Approximate values from a learned model for possibly hypothetical materials:

ML-r²SCAN+rVV10 with HSE06 band edges run on Pd(100)/ML PtS2 (remark: this method failed a lab check) finished: φ_Bn = 1.23 eV
ML-r²SCAN+rVV10 with HSE06 band edges run on Cu(100)/ML MoSe2 (remark: this method failed a lab check) finished: φ_Bn = 0.67 eV
ML-r²SCAN+rVV10 with HSE06 band edges run on IrO2(110)/ML TiS3 (remark: this method failed a lab check) finished: φ_Bn = 0.15 eV
ML-r²SCAN+rVV10 with HSE06 band edges run on Td-MoTe2/ML Bi2Se3 (remark: this method failed a lab check) finished: φ_Bn = -0.47 eV
ML-r²SCAN+rVV10 with HSE06 band edges run on Cr(110)/ML phosphorene (remark: this method failed a lab check) finished: φ_Bn = 0.63 eV
ML-r²SCAN+rVV10 with HSE06 band edges run on VS2/ML α-In2Se3 (octahedral In down) (remark: this method failed a lab check) finished: φ_Bn = 0.24 eV
ML-r²SCAN+rVV10 with HSE06 band edges run on monolayer BiOBr on PdBi2 (remark: this method failed a lab check) finished: φ_Bn = -0.44 eV
ML-r²SCAN+rVV10 with HSE06 band edges run on monolayer MoS2 on RuAl(110) (remark: this method failed a lab check) finished: φ_Bn = 0.79 eV
ML-r²SCAN+rVV10 with HSE06 band edges run on Hf(10-10)/ML WSe2 (remark: this method failed a lab check) finished: φ_Bn = 0.76 eV
ML-r²SCAN+rVV10 with HSE06 band edges run on monolayer WS2 on Cu(110) (remark: this method failed a lab check) finished: φ_Bn = 0.56 eV
ML-r²SCAN+rVV10 with HSE06 band edges run on Rh(111)/ML ZrS2 (remark: this method failed a lab check) finished: φ_Bn = 0.64 eV
ML-r²SCAN+rVV10 with HSE06 band edges run on Ta(110)/ML PtS2 (remark: this method failed a lab check) finished: φ_Bn = 1.95 eV
ML-r²SCAN+rVV10 with HSE06 band edges run on monolayer ZrS2 on Sb(01-12) (remark: this method failed a lab check) finished: φ_Bn = 0.27 eV
ML-r²SCAN+rVV10 with HSE06 band edges run on monolayer TiS3 on Cu3Au(111) (remark: this method failed a lab check) finished: φ_Bn = 0.19 eV
ML-r²SCAN+rVV10 with HSE06 band edges run on monolayer h-BN on HfSiS (remark: this method failed a lab check) finished: φ_Bn = 3.63 eV
ML-r²SCAN+rVV10 with HSE06 band edges run on 1T-TaSe2/ML ZrNCl (remark: this method failed a lab check) finished: φ_Bn = 0.43 eV
ML-r²SCAN+rVV10 with HSE06 band edges run on Sb(01-12)/ML ZrSe2 (remark: this method failed a lab check) finished: φ_Bn = 0.23 eV
ML-r²SCAN+rVV10 with HSE06 band edges run on monolayer BiOI on Ta(110) (remark: this method failed a lab check) finished: φ_Bn = -0.63 eV
ML-r²SCAN+rVV10 with HSE06 band edges run on Ru(0001)/ML SnS2 (remark: this method failed a lab check) finished: φ_Bn = 0.81 eV
ML-r²SCAN+rVV10 with HSE06 band edges run on TiN(100)/ML WSi2N4 (remark: this method failed a lab check) finished: φ_Bn = 0.08 eV
ML-r²SCAN+rVV10 with HSE06 band edges run on monolayer MoSi2N4 on Ru(0001) (remark: this method failed a lab check) finished: φ_Bn = 0.35 eV
ML-r²SCAN+rVV10 with HSE06 band edges run on IrTe2/ML ZrS2 (remark: this method failed a lab check) finished: φ_Bn = 0.30 eV
ML-r²SCAN+rVV10 with HSE06 band edges run on monolayer ZrS2 on Co(0001) (remark: this method failed a lab check) finished: φ_Bn = 0.41 eV
ML-r²SCAN+rVV10 with HSE06 band edges run on Zn(0001)/ML SnS (remark: this method failed a lab check) finished: φ_Bn = 0.89 eV